# Properties predicted by machine learning for known or invented materials (not first-principles results)

Ta (110)/GeAsSe (001); ML-r2SCAN+rVV10 with HSE06 band edges (remark: this method failed a lab check); Φ<sub>Bn</sub>: 1.3 eV
Zn<sub>3</sub>(VO<sub>4</sub>)<sub>2</sub> [P2<sub>1</sub>/c]; ML-DFT (r2SCAN); lattice contribution to the thermal conductivity at 300 K (directional average, single isotope per element, r2SCAN + BTE): 1.8 W/m·K
Ti<sub>3</sub>Os<sub>5</sub>Ge<sub>2</sub> [R-3m], (01-18) surface plane; ML-DFT (r2SCAN); γ<sub>surf</sub>: 2.7 J m⁻²
SnP<sub>2</sub>N<sub>4</sub> [Cmm2], (0 1 0) surface plane; ML-DFT (r2SCAN); E<sub>vac</sub> − E<sub>VBM</sub>: 5.4 eV
RbPaO3 [Pnma]; ML-DFT (r2SCAN); effective mass of electrons: 21 m_0
SrLuFeO<sub>4</sub> [Pnma]; ML-hybrid DFT (HSE06); estimated VBM–CBM gap: 3.5 eV
Hf (0001) on a HfSiO<sub>4</sub> (101) substrate; ML-r2SCAN+rVV10 (remark: this method failed a lab check); interface separation energy: 2.0 J m⁻²
Sr(NH<sub>3</sub>)<sub>2</sub>Cl<sub>2</sub> [Imma]; ML-r2SCAN+rVV10; bulk modulus: 24 GPa